Estimated by a model fitted to DFT

a fcc Pb(111)/PuBr3-type DyCl3(010) junction was studied in ML-r2SCAN+rVV10 (remark: this method failed a lab check: work of separation), where its work of separation W_sep equals 0.33 J/m2.
a bcc Ta(110)/C15 ZrW2(110) junction was studied in ML-r2SCAN+rVV10, where its work of separation W_sep equals 4.74 J/m2.